ML-r2SCAN predicts that MnNbO₄ in I4₁md, #109 has a G of 85 GPa. ML-r2SCAN predicts that Y3AlSi3 in Cmcm has a G of 63 GPa. ML-PBEsol gives W5Si3-type Cr₅Si₃ a G of 144 GPa. ML-r2SCAN gives Ti₅Cu in P4/mmm, #123 a G of 44.5 GPa. ML-r2SCAN gives Ca₂FeIr₃ in R3̄m, #166 a G of 61 GPa. ML-r2SCAN predicts that SrZr₆Pd₄ in P6̄m2, #187 has a G of 30.0 GPa. ML-r2SCAN predicts that Na3InAs2 in P21/c has a G of 16.3 GPa. ML-r2SCAN predicts that Na2Ni(SO4)2·6H2O in P21/c has a G of 16.5 GPa. ML-r2SCAN+U gives LiFeGeO4 in Imma a G of 82 GPa. ML-r2SCAN gives TlPbAl₆O₁₂ in R3̄, #148 a G of 97 GPa. ML-r2SCAN+rVV10 predicts that Tl2CaBr4 in Pbam has a G of 7.7 GPa. ML-r2SCAN gives RbBePO₄ (rubidium beryllium phosphate) in Pna2₁, #33 a G of 38.8 GPa. ML-r2SCAN+U predicts that Zn₈CuPdO₁₀ in P2₁/c, #14 has a G of 39.4 GPa. ML-r2SCAN+U gives Rb₂V₂Sb₃As₆O₂₇ in P1̄, #2 a G of 33.8 GPa. ML-r2SCAN gives YCoIn5 in P4/mmm a G of 40.9 GPa. ML-r2SCAN+rVV10 predicts that Ti₃Cu₃Sb₄ in Fdd2, #43 has a G of 56 GPa. ML-r2SCAN predicts that ordered Ba₀.₈Ca₀.₂F₂ in I4/m, #87 has a G of 26.3 GPa. ML-r2SCAN predicts that YIn(AsO4)2 in I-4m2 has a G of 59 GPa. ML-r2SCAN predicts that FCrSe₂ in R3̄m, #166 has a G of 19.8 GPa. ML-r2SCAN gives NdIr2Si2 in I4/mmm a G of 114 GPa. ML-r2SCAN gives Mg₃GaAs₃ in C2/m, #12 a G of 23.6 GPa. ML-r2SCAN+rVV10 predicts that Ba₁₅Cu₈VO₂₄ in C2, #5 has a G of 39.4 GPa. ML-r2SCAN predicts that Ta₄NbMo in P4/mmm, #123 has a G of 57 GPa. ML-r2SCAN predicts that RbIn(CO₃)₂ in R3̄, #148 has a G of 22.7 GPa.